# Approximate values from a learned model for known or invented materials

With ML-HSE06 + SOC, we obtain for the In0.9375Ga0.0625P/In0.1875Al0.3125Ga0.5P interface (substrate: AlAs(001)) (remark: this method failed a lab check) a CBO (In0.1875Al0.3125Ga0.5P − In0.9375Ga0.0625P) of 0.26 eV.

With ML-HSE06, we obtain for Po2S25Sr27 [Immm] a predicted E_gap of 2.56 eV.

Calculations on AuInS4Ti [Imma] with ML-r2SCAN yield a shear modulus μ of 24.6 GPa.

With ML-r2SCAN, we obtain for Mo alloyed with Ru (T = 700 K) a free energy of solute segregation to grain boundaries of -0.94 eV.

Calculations on a (10-10)-oriented surface of β-FSY with ML-r2SCAN+rVV10 yield an ionization potential of 6.52 eV.

Calculations on Y12Co5Sn [Immm] with ML-r2SCAN yield a predicted E_gap of 0.00 eV.

Calculations on CuCrZrS4 [P2] with ML-HSE06 yield a predicted E_gap of 1.35 eV.

Calculations on Sn17As52Sb27Se4 glass with ML-r2SCAN (remark: a learned potential made the glass) yield a static k value of 34.9.

With ML-r2SCAN, we obtain for Ba2F7In [R3m] an electronic dielectric constant of 2.42.

Calculations on AgF6Rb2Y [P2_1/c] with ML-HSE06 yield a predicted E_gap of 5.12 eV.

Calculations on (ZnO)0.566(In2O3)0.205(SiO2)0.229 glass with ML-r2SCAN+rVV10 (remark: a learned potential made the glass) yield a ΔEf of -1.97 eV atom⁻¹.

With ML-r2SCAN, we obtain for O5Pb2PdSr [P4/mbm] a me* of 0.90 m₀.

Calculations on the (10-10) surface of Ti3Co2In3 [P-62m] with an ML model of the study of adsorption in HSE06 (starting from r2SCAN's structures) yield a H adsorption energy (HSE06) of -0.94 eV.

With ML-r2SCAN on a learned potential's paths, we obtain for sulfur diffusing interstitially in Mn3S2Sn2 [P-62m] (path: the easiest) a migration barrier Em of 0.62 eV.

Calculations on PbP6N12H4 [C2/m] with ML-r2SCAN yield an enthalpy of formation of -0.49 eV atom⁻¹.

Calculations on DyHg6Mo16Ru3Se38 [Pnma] with ML-HSE06 (remark: 4f levels left out) yield a predicted E_gap of 0.67 eV.

With ML-r2SCAN, we obtain for Cr2Fe12MnW3 [F-43m] a ħω_p of 2.70 eV.

Calculations on Br5PRb2 [I4mm] with ML-r2SCAN+rVV10 (remark: without LO-TO splitting) yield a maximum zone-center phonon frequency (no LO-TO splitting) of 373 cm^-1.

Calculations on Sr3FZn3 [C2/m] with ML-r2SCAN yield an enthalpy of formation of -0.95 eV atom⁻¹.

Calculations on Fdd2 PtF4(010) on Cmc21 Bi2GeO5(100) with ML-r2SCAN+rVV10 with HSE06 band edges yield a VBO (PtF4 − Bi2GeO5) of -0.58 eV.

Calculations on Pm-3m CsCl(110) on Pm-3m LaAlO3(110) with ML-r2SCAN+rVV10 (remark: this method failed a lab check) yield an ideal work of separation (W_sep) of 0.56 J m-2.

Calculations on CaFNSr [R3m] with ML-r2SCAN yield a static relative permittivity of 16.3.

With ML-r2SCAN+rVV10 with HSE06 band edges, we obtain for CuZn(110) deposited on ZnGa2O4(001) an n-type barrier height of 1.11 eV.

With ML-DD-RSH-CAM, we obtain for Am2O6Sr3 [Cc] a predicted E_gap of 3.64 eV.